Estimates from a network trained on simulations for materials that may not exist (not calculations).

Q: What does an ML model of a dielectric-dependent hybrid + spin-orbit coupling give for a β-(Al0.375Ga0.625)2O3/β-Al0.5In0.25Ga1.25O3 heterostructure, (−201) orientation, at the in-plane lattice constant of β-Ga2O3 (remark: this method failed a lab check)?
A: The conduction-band offset (β-Al0.5In0.25Ga1.25O3 minus β-Al0.75Ga1.25O3) is -0.30 eV.